In0.625Ga0.375As/GaAs0.75Sb0.25 on GaAs(001)
functional: ML-HSE06 + SOC
remark: this method failed a lab check
VBO (In₀.₆₂₅Ga₀.₃₇₅As relative to GaAs₀.₇₅Sb₀.₂₅): -0.2 eV

Zn₀.₂₅Mg₀.₇₅S₀.₄₃₇₅Te₀.₅₆₂₅/ZnTe grown on In₀.₃₁₂₅Al₀.₆₈₇₅Sb(001)
functional: ML-HSE06 + SOC
remark: this method failed a lab check
VBO (Zn₀.₂₅Mg₀.₇₅S₀.₄₃₇₅Te₀.₅₆₂₅ relative to ZnTe): -0.8 eV

InAs/InₓAl₁₋ₓP (x = 0.25) grown on InP(001)
functional: ML-HSE06 + SOC
remark: this method failed a lab check
VBO (InAs relative to In₀.₂₅Al₀.₇₅P): 0.7 eV

In0.1875Al0.125Ga0.6875As/In0.4375Al0.4375Ga0.125As0.3125P0.6875 on GaAs(001)
functional: ML-HSE06 + SOC
remark: this method failed a lab check
VBO (In₀.₁₈₇₅Al₀.₁₂₅Ga₀.₆₈₇₅As relative to In₀.₄₃₇₅Al₀.₄₃₇₅Ga₀.₁₂₅As₀.₃₁₂₅P₀.₆₈₇₅): 0.5 eV

AlₓGa₁₋ₓAs (x = 0.125)/Si₁₋ₓGeₓ (x = 0.46875) grown on AlP(001)
functional: ML-HSE06 + SOC
remark: this method failed a lab check
VBO (Al₀.₁₂₅Ga₀.₈₇₅As relative to Si₀.₅₃₁₂₅Ge₀.₄₆₈₇₅): -0.1 eV

In0.375Ga0.625As0.875Sb0.125/In0.25Al0.75As0.875Sb0.125 on InP(001)
functional: ML-HSE06 + SOC
remark: this method failed a lab check
VBO (In₀.₃₇₅Ga₀.₆₂₅As₀.₈₇₅Sb₀.₁₂₅ relative to In₀.₂₅Al₀.₇₅As₀.₈₇₅Sb₀.₁₂₅): 0.4 eV

AlₓGa₁₋ₓP (x = 0.0625)/GaAs₁₋ₓSbₓ (x = 0.1875) grown on GaAs(001)
functional: ML-HSE06 + SOC
remark: this method failed a lab check
VBO (Al₀.₀₆₂₅Ga₀.₉₃₇₅P relative to GaAs₀.₈₁₂₅Sb₀.₁₈₇₅): -0.6 eV

GaP/In₀.₀₆₂₅Al₀.₃₇₅Ga₀.₅₆₂₅As₀.₁₈₇₅P₀.₈₁₂₅ grown on Al₀.₇₅Ga₀.₂₅As(001)
functional: ML-HSE06 + SOC
remark: this method failed a lab check
VBO (GaP relative to In₀.₀₆₂₅Al₀.₃₇₅Ga₀.₅₆₂₅As₀.₁₈₇₅P₀.₈₁₂₅): 0.2 eV

In0.375Ga0.625P/Al0.25Ga0.75As0.625Sb0.375 on AlAs(001)
functional: ML-HSE06 + SOC
remark: this method failed a lab check
VBO (In₀.₃₇₅Ga₀.₆₂₅P relative to Al₀.₂₅Ga₀.₇₅As₀.₆₂₅Sb₀.₃₇₅): -0.8 eV

InₓAl₁₋ₓAs (x = 0.625)/GaAs₀.₁₂₅P₀.₆₂₅Sb₀.₂₅ grown on In₀.₁₂₅Ga₀.₈₇₅P(001)
functional: ML-HSE06 + SOC
remark: this method failed a lab check
VBO (In₀.₆₂₅Al₀.₃₇₅As relative to GaAs₀.₁₂₅P₀.₆₂₅Sb₀.₂₅): -0.1 eV

AlAs/InAs₁₋ₓPₓ (x = 0.8125) grown on GaAs(001)
functional: ML-HSE06 + SOC
remark: this method failed a lab check
VBO (AlAs relative to InAs₀.₁₈₇₅P₀.₈₁₂₅): -0.4 eV

Si₀.₆₂₅Ge₀.₃₄₃₇₅Sn₀.₀₃₁₂₅/Si grown on Si₀.₄₀₆₂₅Ge₀.₅₉₃₇₅(001)
functional: ML-HSE06 + SOC
remark: this method failed a lab check
VBO (Si₀.₆₂₅Ge₀.₃₄₃₇₅Sn₀.₀₃₁₂₅ relative to Si): 0.2 eV